These calculated values have been blurred a little, so none is exact.

Entry for the complex formed by N at the O position and N at the O position in rutile SnO2: approximate PBE0 Eb (N(O)^{0} + N(O)^{+2} → (N(O)–N(O))^{+2}, positive if bound) = about 2.41 eV.
Next is a molybdenum divacancy in 2H-MoS2 (P6_3/mmc) (remark: v_Mo–v_Mo(-3) may not be converged; v_Mo–v_Mo can rearrange into a lower defect), where approximate DFT-HSE06 puts the Eb (V(Mo)^{-2} + V(Mo)^{-1} → (V(Mo)–V(Mo))^{-3}, positive if bound) at about 2.08 eV.
If approximate DFT-HSE06 is used for the complex formed by H at an interstitial site and C at the Si position in zinc-blende SiGe (chemically ordered alloy) (remark: C_Si–H_i(-1) can rearrange into a lower defect; C_Si–H_i can rearrange into a lower defect; C_Si(0) can rearrange into a lower defect), the resulting Eb (C(Si)^{0} + H(i)^{-1} → (C(Si)–H(i))^{-1}, positive if bound) is 0.8 eV.
Result for the complex formed by In at the Ga position and As on the Ga site in ZB GaAs, approximate DFT-r2SCAN level, Eb (As(Ga)^{+1} + In(Ga)^{0} → (As(Ga)–In(Ga))^{+1}, positive if bound): -0.1 eV.
The table lists the approximate DFT-HSE06 Eb (P(C)^{+1} + Sc(Si)^{0} → (P(C)–Sc(Si))^{+1}, positive if bound) for P on C's site next to Sc on Si's site in 4H-SiC (P63mc) as about 0.45 eV.
Next is the complex formed by an Al vacancy and Ge at the Al position in corundum (Al2O3) (remark: Ge_Al–v_Al can rearrange into a lower defect; v_Al can rearrange into a lower defect), where approximate DFT-r2SCAN puts the Eb (Ge(Al)^{+1} + V(Al)^{-2} → (Ge(Al)–V(Al))^{-1}, positive if bound) at 1.25 eV.
Within the approximate DFT-HSE06 approximation, the Eb (In(Hf)^{-1} + Ti(Hf)^{0} → (In(Hf)–Ti(Hf))^{-1}, positive if bound) for the complex formed by Ti at the Hf position and In at the Hf position in monoclinic HfO2 takes the value 0.10 eV.
Checked the approximate DFT-HSE06 Eb (Fermi level at the host's own trapped hole's level, positive if bound) for the complex formed by Hf at the Zr position and C at the O position in baddeleyite (ZrO2) (remark: C_O–Hf_Zr(+6) may not be converged; C_O(+6) may not be converged) and got about 0.21 eV.
For a system consisting of the complex formed by Ta at the Hf position and Al at the Hf position in HfZrO4 (hafnium zirconium oxide) (Pc, chemically ordered alloy), the approximate PBE0 Eb (Al(Hf)^{-1} + Ta(Hf)^{0} → (Al(Hf)–Ta(Hf))^{-1}, positive if bound) is -0.52 eV.
For Sn on Ga's site next to a vacancy of In in InGaZnO4 (P2/m, an ordered alloy) (remark: the host may rearrange around Sn_Ga–v_In(+1); Sn_Ga–v_In can rearrange into a lower defect; the host may rearrange around v_In(0)), approximate PBE0 gives the Eb (Sn(Ga)^{+1} + V(In)^{0} → (Sn(Ga)–V(In))^{+1}, positive if bound) as about 0.5 eV.
Within the approximate PBE0 approximation, the Eb (Sc(Hf)^{-1} + V(O)^{+2} → (Sc(Hf)–V(O))^{+1}, positive if bound) for the complex formed by an O vacancy and Sc at the Hf position in monoclinic HfO2 (P2_1/c) takes the value 0.6 eV.
For the complex formed by a Ga interstitial and Ca at the Ga position in hexagonal GaN, we find the approximate DFT-HSE06 Eb (Ca(Ga)^{-1} + Ga(i)^{+3} → (Ca(Ga)–Ga(i))^{+2}, positive if bound) to be 3.10 eV.
Here the Eb (N(O)^{-1} + Li(i)^{+1} → (N(O)–Li(i))^{0}, positive if bound) for the complex formed by Li at an interstitial site and N at the O position in α-quartz SiO2 is given by approximate DFT-r2SCAN as 1.4 eV.
Approximate DFT-HSE06 Eb (C(O)^{-2} + Hf(Ga)^{+1} → (C(O)–Hf(Ga))^{-1}, positive if bound) for C on O's site next to Hf on Ga's site in beta-Ga2O3 (C2/m): about 0.77 eV.
